- a-HfAlOxNy (Hf:Al = 66:34, O:N = 37:63): ML-r²SCAN with HSE06's shift (remark: a learned potential made the glass; this method failed a lab check) estimated E_Tauc 3.29 eV